According to ML-HSE, Hg(AsO6)Cl (C2) has a predicted band-gap energy (incl. SOC) of 3.4 eV.

At the ML-HSE level, C$_{7}$H$_{5}$IN$_{2}$ (P2$_{1}$/c) shows a predicted band-gap energy (incl. SOC) of 3.3 eV.